Calculated results with some random noise added

Task: estimate the approximate HSE06 result for Au interstitial carrying total charge +3 in GeO2 (rutile).
Answer: long-range migration barrier (along [0 0 1]) 0.43 eV

Task: estimate the approximate HSE06 result for a nearest-neighbor pair of Si on the Hf site and Mg replacing a Hf atom in HfZrO4 (Pc) (an ordered alloy).
Answer: binding energy for E_F pinned at mid-gap 0.34 eV

Q: What does approximate HSE06 give for the nearest-neighbour pair of H at an interstitial site and an extra H atom between lattice sites in fluorite CaF2?
A: The binding energy (positive if they attract) (H_i(+1) + H_i(+1) → H_i–H_i(+2)) is -0.55 eV.

Q: What does approximate r2SCAN give for interstitial P with charge +3 in SiC (F-43m) (3C) (remark: In r2SCAN a form with the displaced host atom further from the guest, or the host further rearranged, lies up to 0.5 eV below the lowest compact form)?
A: The migration barrier (in all three dimensions) is 1.35 eV.

Task: estimate the approximate HSE06 result for beryllium at a carbon site paired with a H_i interstitial in diamond.
Answer: stabilization energy of the pair in Be_C(-1) + H_i(+1) → Be_C–H_i(0) 3.74 eV

Q: What does approximate HSE06 give for the nearest-neighbour configuration of the Ga_Al substitutional defect and a single O interstitial in α-Al2O3 (remark: the host may rearrange around Ga_Al–O_i(+2))?
A: The depth of the +2/+1 level below the CBM is 8.26 eV.

Q: What does approximate HSE06 give for a nearest-neighbor pair of a Mg atom occupying a Zn site and substitutional Li on the Zn sublattice in crystalline InGaZnO4, with Ga and Zn ordered in rows?
A: The Fermi-level-dependent binding energy at the valence band's top is 0.16 eV.

Q: What does approximate HSE06 give for a complex of a vacancy left by a missing O atom and the O vacancy at nearest-neighbour separation in bixbyite Sc2O3?
A: The E_B (neutral) is 0.17 eV.

Task: estimate the approximate HSE06 result for La on Hf's site next to Ti on Hf's site in HfSiO4 (I41/amd).
Answer: fixed-charge binding energy for La_Hf(-1) + Ti_Hf(0) → La_Hf–Ti_Hf(-1) -0.22 eV

Q: What does approximate HSE06 give for Ar on interstitial sites with charge 0 in CdTe (zinc-blende)?
A: The energy barrier for diffusion (excluding formation) (in all three dimensions) is 0.58 eV.

Q: What does approximate HSE06 give for a nearest-neighbor pair of interstitial H and F replacing an O atom in sinoite (Si2N2O) (remark: the host may rearrange around F_O–H_i(0))?
A: The ε(+2/0) above the valence band maximum is 1.73 eV.

Task: estimate the approximate HSE06 result for a nearest-neighbor pair of S at a N site and O at a N site in wurtzite AlN.
Answer: defect-pair binding energy for O_N(-1) + S_N(+1) → O_N–S_N(0) 1.24 eV

Q: What does approximate HSE06 give for Sn substituting for Ga immediately neighbouring the C-on-N substitution in hexagonal GaN?
A: The binding energy (positive if they attract) (between neutral defects) is 3.03 eV.

Task: estimate the approximate HSE06 result for S on the O site beside Nb on the Hf site in monoclinic HfO2 (remark: a level of Nb_Hf–S_O may be missing).
Answer: +1/0 ionization level above the VBM 3.65 eV

Task: estimate the approximate HSE06 result for the Mg_Ga-Mg_Ga complex in cubic GaAs.
Answer: defect-pair binding energy for Mg_Ga(-1) + Mg_Ga(-1) → Mg_Ga–Mg_Ga(-2) -0.5 eV

Task: estimate the approximate HSE06 result for a complex of fluorine at an oxygen site and fluorine on the oxygen site in wurtzite BeO.
Answer: fixed-charge binding energy (q = -2) 0.73 eV

Q: What does approximate HSE06 give for a complex of C in place of one Si atom and Mg substituting for Si in low quartz (SiO2) (remark: the host may rearrange around C_Si–Mg_Si(+1); C_Si–Mg_Si can rearrange into a lower defect)?
A: The transition level below conduction band (+1/0) is 6.54 eV.

Task: estimate the approximate r2SCAN result for Y_Ga bound to a nearest-neighbour Ga vacancy in charge state -3 in zinc-blende GaSb (remark: The lowest form's or the saddle's largest moves, in the smaller cell and then in HSE06, add up to over 0.8 Å, so HSE06's value is less sure).
Answer: migration enthalpy (in all three dimensions) 2.3 eV

Task: estimate the approximate HSE06 result for one N atom in place of a host B atom paired with substitutional Si on the B site at nearest-neighbour distance in bulk hexagonal BN.
Answer: energy gain upon N_B(0) + Si_B(+1) → N_B–Si_B(+1) 0.57 eV

Q: What does approximate HSE06 give for N on O's site next to a vacancy of Ga in monoclinic Ga2O3 (remark: N_O–v_Ga can rearrange into a lower defect; v_Ga(+1) can rearrange into a lower defect; the host may rearrange around v_Ga(+1); v_Ga can rearrange into a lower defect)?
A: The binding energy of the pair in charge state +3 is 5.82 eV.

Q: What does approximate r2SCAN give for vanadium migration by the interstitial mechanism in SnO2 (P42/mnm) (rutile, charge +4, unpaired electrons: 1)?
A: The migration energy barrier along the [0 0 1] direction is 0.69 eV.

Task: estimate the approximate HSE06 result for a complex of Hf substituting for Si and a single O atom replacing N at nearest-neighbour separation in beta-Si3N4 (P63/m).
Answer: binding energy when E_F lies at the valence band's top 0.64 eV

Q: What does approximate r2SCAN give for mobile interstitial Mo with charge 0 in zinc-blende BAs (remark: In r2SCAN the search met a form with two or more host atoms on other elements' sites, 2.7 eV under the path's top)?
A: The hopping barrier for long-range diffusion (in all three dimensions) is 3.63 eV.

Q: What does approximate HSE06 give for a nearest-neighbor pair of the indium vacancy and hafnium in place of one indium atom in bixbyite In2O3 (remark: Hf_In–v_In(+2) can rearrange into a lower defect; the host may rearrange around Hf_In–v_In(+2); the host may rearrange around Hf_In–v_In(+1))?
A: The location of ε(+2/+1) above the valence band edge is 0.5 eV.